## non-crystalline Ge0.45Si0.1Se0.45
ML-r²SCAN+rVV10 results
remark: a learned potential made the glass
formation energy relative to the pure elements: -0.1 eV atom⁻¹

## amorphous Si64B19Zr17 oxynitride with 22% N
ML-r²SCAN+rVV10 results
remark: a learned potential made the glass
formation energy relative to the pure elements: -2.5 eV atom⁻¹

## non-crystalline Ge0.07Sb0.43Se0.46S0.04
ML-r²SCAN+rVV10 results
remark: a learned potential made the glass
formation energy relative to the pure elements: -0.1 eV atom⁻¹

## non-crystalline B0.19Te0.4Se0.41
ML-r²SCAN+rVV10 results
remark: a learned potential made the glass
formation energy relative to the pure elements: -0.1 eV atom⁻¹

## amorphous Si49Al42B9 oxynitride with 14% N
ML-r²SCAN+rVV10 results
remark: a learned potential made the glass
formation energy relative to the pure elements: -2.7 eV atom⁻¹

## non-crystalline As0.15Te0.27Se0.21S0.37
ML-r²SCAN+rVV10 results
remark: a learned potential made the glass
formation energy relative to the pure elements: 0.1 eV atom⁻¹

## non-crystalline Y0.59N0.41 (2.512 g/cc)
ML-r²SCAN+rVV10 results
remark: a learned potential made the glass
formation energy relative to the pure elements: -1.4 eV atom⁻¹

## amorphous Si63Ca24P13 oxide
ML-r²SCAN+rVV10 results
remark: a learned potential made the glass
formation energy relative to the pure elements: -3.0 eV atom⁻¹